Machine-learning estimates, not calculations

Calculations on the interstitial Nb atom in the +1 charge state in cuprite Cu2O with ML-estimated HSE06 yield a hopping barrier for long-range diffusion of 0.72 eV.

With estimated r2SCAN, we obtain for As(i)^+1 in C (space group Fd-3m) (diamond-cubic) an energy barrier for diffusion (excluding formation) of 4.01 eV.

Calculations on the Re_Al substitutional defect adjacent to substitutional Lu on the Al site in rhombohedral LaAlO3 (space group R-3c) with ML-estimated HSE06 (remark: shallow levels aren't counted) yield a thermodynamic +3/+2 level above the valence band of 2.27 eV.

Calculations on the nearest-neighbour configuration of substitutional Hf on the Al site and Ca substituting for Al in sapphire (Al2O3) with ML-predicted HSE06 yield a fixed-charge binding energy (q = +2) of 0.07 eV.